Estimates, from a fitted model

ML-estimated bandgap [eV]:
In0.05Ga0.95N 3.06
LiLaSe4 1.49
TbGa3Se6 2.12
Ca2SiO3.5S0.5 4.92
TmCCoMnO6 2.25
In7AlP8 1.67
Cs0.05Rb0.95TbP4O12 7.36
EuHgSnS3.92Se0.08 2.10